At the ML-DFT-HSE06 level, the RuNb2O6(101) surface (P42/mnm) (from the bulk band edges) shows an ionization energy of 5.7 eV.
At the ML-DFT-r2SCAN level, amorphous Mg55Si45 oxide (remark: a learned potential made the glass) shows an estimated energy gap including band tails of 4.2 eV.
According to ML-HSE06 with spin–orbit coupling, the In0.25Al0.75As0.5625P0.4375/In0.375Ga0.625As0.4375P0.5625 heterojunction, pseudomorphic on GaAs(110) (remark: this method failed a lab check) has an Ev(In0.25Al0.75As0.5625P0.4375) - Ev(In0.375Ga0.625As0.4375P0.5625) of -0.4 eV.
At the ML-DFT-r2SCAN level, amorphous Ta20Na7.8Si6.1O66.1 (remark: a learned potential made the glass) shows a static relative permittivity of 13.
At the ML-DFT-HSE06 level, the CaLaSiPS6(2-1-13) surface (R3) (from the bulk band edges) shows an ionization energy of 6.4 eV.
At the ML-DFT-r2SCAN level, Mg2ON (R-3m) shows a shear modulus μ of 110 GPa.
According to ML-DFT-r2SCAN, amorphous SiO2/HfO2 with a dipole layer of Th oxide (remark: a learned potential made the glass; this method failed a lab check; the HfO2 is largely crystalline) has a threshold voltage shift of -0.41 V.
According to ML-r2SCAN+D3, amorphous GeSiS (atomic ratio Ge:Si:S = 27:18:55) (remark: a learned potential made the glass) has a formation energy of -0.4 eV per atom.
At the ML-DFT-r2SCAN level, HfGe2O6 (Cmmm) shows a shear modulus μ of 131 GPa.
At the ML-DFT-r2SCAN level, the LiLuTe2(0001) surface (R-3m) shows an ionization energy of 4.0 eV.
At the ML-DFT-HSE06 level, the Li(i) defect in PbO (P4/nmm) (remark: further charges may be stable) shows a (+/0) defect level above the top of the valence band of 1.9 eV.
At the ML-DFT-r2SCAN level, a Ni3Cr gate on ZrO2 (remark: a learned potential made the glass; this method failed a lab check) shows an effective work function of 4.3 eV.
According to ML-r2SCAN+rVV10, KCu2IBrCl (P21/m) has an estimated VBM–CBM gap of 2.2 eV.
According to ML-r2SCAN+rVV10, tetragonal AlGaAs2(001) [zincblende (100)]/tetragonal Ba4As2O(001) (remark: this method failed a lab check) has a work of separation (WoS) of 1.0 J/m².
At the ML-r2SCAN+rVV10 level, MgGe2Bi2 (I41/amd) shows an E_form of 0.1 eV per atom.
At the ML-r2SCAN+rVV10 level, amorphous Hf18.5Al13.4Sc4.4O63.7 (remark: a learned potential made the glass) shows a modulus of elasticity in tension of 152 GPa.
According to ML-RPBE, the Fe3B4(011) surface (Immm) has a ΔE_H (RPBE) of -0.3 eV.
At the ML-DFT-r2SCAN level, Sr in Rh at 700 K shows a free energy of grain boundary segregation of -1.8 eV.
According to ML-DFT-r2SCAN, the (11-1) surface of BaSr3HfSnO7S (C2/m) has a surface energy per unit area of 1.0 J/m².
At the ML-DFT-r2SCAN level, Y2Sc2SiGeO (I4/mmm) shows an E_form of -1.6 eV per atom.
According to ML-r2SCAN+rVV10, C5Li4O3N2S2 (P-1) has a bulk elastic modulus of 26 GPa.
According to ML-HSE06 with spin–orbit coupling, In0.0625Al0.9375N/GaN on Al0.25Ga0.75N(10−10) (remark: this method failed a lab check) has an Ev(In0.0625Al0.9375N) - Ev(GaN) of -0.6 eV.
According to ML-r2SCAN+rVV10, amorphous Si24.6Al7B3.5O64.9 (remark: a learned potential made the glass) has a formation energy of -2.9 eV per atom.
At the ML-DFT-r2SCAN level, Sr2CdWO6 (I4/m) shows a CBM effective mass of 2.2 m0.